Throughout this document, values are a machine-learned model's estimates of what the named functional would produce, not calculations or measurements. Some random noise has been added.

Question: For a single S atom replacing Si at the boundary between Si(110) and a film of YGe (remark: an idealized interface), what is the segregation energy per atom (most stable interface position minus a position inside the semiconductor) in estimated r2SCAN? Answer: about -3.3 eV.
Density functional theory with estimated r2SCAN puts the bulk-to-interface transfer energy (dopant energy at the best interface site minus that in the semiconductor) for interstitial Ag at the boundary between SiGe(001) and a film of Pd3Sn (remark: an idealized interface) at -1.3 eV.
We report the estimated r2SCAN best-site segregation energy for the Li interstitial at the Si(001) face beneath a layer of amorphous Y0.6B0.4O1.5 (remark: an idealized interface; a learned potential made the glass) as -1.04 eV.
System: substitutional Ge at the boundary between Si(110) and a film of Ta2B (relaxed from COD 1511330) (remark: an idealized interface); functional: estimated r2SCAN; segregation energy (dopant energy at the best interface site minus that inside the semiconductor): 0.4 eV.
Density functional theory with estimated r2SCAN puts the best-site segregation energy (interface minus semiconductor interior) for the Ru interstitial at the interface that Si(110) forms with TiN (remark: an idealized interface) at -2.9 eV.
Estimated r2SCAN puts the interfacial segregation energy for the Y (hcp)/Si(110) heterointerface hosting interstitial Mn (remark: an idealized interface) at -2.3 eV.
